{"compound": "Ba3Sb2As", "space_group": "P-62m, No. 189", "method": "ML-r2SCAN+rVV10 and r2SCAN", "largest effective transverse piezoelectric coefficient of a clamped film [C m⁻²]": 0.06}
{"compound": "Ag3(SO4)F", "space_group": "P-43m, No. 215", "method": "ML-DFT (r2SCAN)", "largest effective transverse piezoelectric coefficient of a clamped film [C m⁻²]": 1.0}
{"compound": "Be3Mn4Ge3O12Se", "space_group": "P-43n, No. 218", "method": "ML-r2SCAN+U and HSE06", "largest effective transverse piezoelectric coefficient of a clamped film [C m⁻²]": 0.15}
{"compound": "WTe", "space_group": "Cmc21", "method": "ML-r2SCAN+rVV10 and r2SCAN", "largest effective transverse piezoelectric coefficient of a clamped film [C m⁻²]": 0.5}
{"compound": "CdCaS2", "space_group": "P-4m2, No. 115", "method": "ML-DFT (r2SCAN)", "largest effective transverse piezoelectric coefficient of a clamped film [C m⁻²]": 0.5}
{"compound": "NiYCr4S8", "space_group": "F-43m", "method": "ML-r2SCAN and HSE06", "largest effective transverse piezoelectric coefficient of a clamped film [C m⁻²]": 0.18}
{"compound": "ordered Mg0.5Hg0.5SiN2", "space_group": "I-4, No. 82", "method": "ML-DFT (r2SCAN)", "largest effective transverse piezoelectric coefficient of a clamped film [C m⁻²]": 0.7}
{"compound": "KCa(CO3)F", "space_group": "P-6c2", "method": "ML-r2SCAN+U and HSE06", "largest effective transverse piezoelectric coefficient of a clamped film [C m⁻²]": 0.21}